Estimates for ideal, clean interfaces

{"compound": "LaRh2 (110) (Fd-3m) on top of YIr2 (110) (Fd-3m)", "method": "ML-r2SCAN+rVV10", "W_sep [J m⁻²]": 4.61}
{"compound": "Pm (0001) (P6_3/mmc) on top of AlSb (110) (F-43m)", "method": "ML-r2SCAN+rVV10", "remark": "this method failed a lab check: work of separation", "W_sep [J m⁻²]": 1.87}
{"compound": "Fd-3m LuIr2(110) on Cmcm Gd3NbO7(100)", "method": "ML-r2SCAN+rVV10", "remark": "this method failed a lab check: work of separation", "W_sep [J m⁻²]": 2.43}
{"compound": "Ag (100) (Fm-3m) on top of SrO2 (001) (I4/mmm)", "method": "ML-r2SCAN+rVV10", "remark": "this method failed a lab check: work of separation", "W_sep [J m⁻²]": 0.84}
{"compound": "ThSe (100) (Fm-3m) on top of CsF (100) (Fm-3m)", "method": "ML-r2SCAN+rVV10", "remark": "this method failed a lab check: work of separation", "W_sep [J m⁻²]": 0.72}
{"compound": "Y2BiO2 (103) (I4/mmm) on top of LiGa (110) (Fd-3m)", "method": "ML-r2SCAN+rVV10", "W_sep [J m⁻²]": 1.01}
{"compound": "YIr2 (111) (Fd-3m) on top of Re (10-10) (P6_3/mmc)", "method": "ML-r2SCAN+rVV10", "W_sep [J m⁻²]": 4.62}
{"compound": "Fe (110)/W2C (111) (ζ-Fe2N type) interface", "method": "ML-r2SCAN+rVV10", "remark": "this method has passed no lab check, and failed one on pairs that react", "W_sep [J m⁻²]": 4.2}
{"compound": "VRh3 (111) (Pm-3m) on top of OsAl2 (110) (I4/mmm)", "method": "ML-r2SCAN+rVV10", "remark": "this method failed a lab check: work of separation", "W_sep [J m⁻²]": 4.9}
{"compound": "TaC (100) (Fm-3m) on top of MgPdF6 (01-12) (R-3)", "method": "ML-r2SCAN+rVV10", "remark": "this method failed a lab check: work of separation", "W_sep [J m⁻²]": 2.27}
{"compound": "NdHg (111) (Pm-3m) on top of Au (100) (Fm-3m)", "method": "ML-r2SCAN+rVV10", "W_sep [J m⁻²]": 2.54}
{"compound": "Pm-3m ThRh3(110) on Fm-3m PtSn2(110)", "method": "ML-r2SCAN+rVV10", "W_sep [J m⁻²]": 3.36}
{"compound": "Pm-3m NbO(110) on P-3m1 MgI2(0001)", "method": "ML-r2SCAN+rVV10", "remark": "this method failed a lab check: work of separation", "W_sep [J m⁻²]": 0.42}
{"compound": "Cu (110) (Fm-3m) on top of SiO2 (10-11) (P3_221)", "method": "ML-r2SCAN+rVV10", "remark": "this method failed a lab check: work of separation", "W_sep [J m⁻²]": 1.93}
{"compound": "PdGe (011) (Pnma) on top of Tl (10-10) (P6_3/mmc)", "method": "ML-r2SCAN+rVV10", "W_sep [J m⁻²]": 1.48}
{"compound": "ZrRh3 (111) (Pm-3m) on top of AuSn4 (010) (Ccce)", "method": "ML-r2SCAN+rVV10", "W_sep [J m⁻²]": 2.77}
{"compound": "Fm-3m Co(100) on Fm-3m HfN(100)", "method": "ML-r2SCAN+rVV10", "W_sep [J m⁻²]": 3.02}
{"compound": "TaRu (110) (P4/mmm) on top of YSi2 (103) (I4_1/amd)", "method": "ML-r2SCAN+rVV10", "W_sep [J m⁻²]": 3.44}
{"compound": "Cu3Al (001) (Pmmn) on top of Ti2GaC (0001) (P6_3/mmc)", "method": "ML-r2SCAN+rVV10", "W_sep [J m⁻²]": 4.14}
{"compound": "Te2O5 (100) (P2_1) on top of InSb (111)A (F-43m)", "method": "ML-r2SCAN+rVV10", "W_sep [J m⁻²]": 1.65}
{"compound": "V6C5 (0001) (P3_112) on top of CdSe (110) (F-43m)", "method": "ML-r2SCAN+rVV10", "remark": "this method failed a lab check: work of separation", "W_sep [J m⁻²]": 1.48}
{"compound": "Pm-3m YPd3(100) on Fd-3m Pd13Te3(100)", "method": "ML-r2SCAN+rVV10", "W_sep [J m⁻²]": 3.27}
{"compound": "LaGa2 (0001) (P6/mmm) on top of Ni2In3 (0001) (P-3m1)", "method": "ML-r2SCAN+rVV10", "W_sep [J m⁻²]": 2.6}
{"compound": "NiSi (001) (Pnma) on top of TbMg (110) (Pm-3m)", "method": "ML-r2SCAN+rVV10", "W_sep [J m⁻²]": 2.92}
{"compound": "V2AlC (10-10) (P6_3/mmc) on top of BaAg5 (10-10) (P6/mmm)", "method": "ML-r2SCAN+rVV10", "W_sep [J m⁻²]": 1.49}
{"compound": "PdSb2 (111) (Pa-3) on top of Ti3O (0001) (P-31c)", "method": "ML-r2SCAN+rVV10", "W_sep [J m⁻²]": 3.39}
{"compound": "Fe (110)/Pd2Si (11−21) (Fe2P type) interface", "method": "ML-r2SCAN+rVV10", "remark": "this method has passed no lab check, and failed one on pairs that react", "W_sep [J m⁻²]": 3.89}
{"compound": "TiGe2 (010) (Fddd) on top of ThN (100) (Fm-3m)", "method": "ML-r2SCAN+rVV10", "W_sep [J m⁻²]": 1.74}
{"compound": "Ni3Ge (100) (Pm-3m) on top of SiO2 (100) (I-42d)", "method": "ML-r2SCAN+rVV10", "remark": "this method failed a lab check: work of separation", "W_sep [J m⁻²]": 2.33}
{"compound": "P4/nmm CuMnAs(100) on Fd-3m C(111)", "method": "ML-r2SCAN+rVV10", "remark": "this method failed a lab check: work of separation", "W_sep [J m⁻²]": 3.69}
{"compound": "Al (001)/YSi (111) (CrB type) interface", "method": "ML-r2SCAN+rVV10", "remark": "this method has passed no lab check, and failed one on pairs that react", "W_sep [J m⁻²]": 1.89}
{"compound": "P21/c As2Se3(010) on P42/mnm FeGa3(001)", "method": "ML-r2SCAN+rVV10", "W_sep [J m⁻²]": 0.98}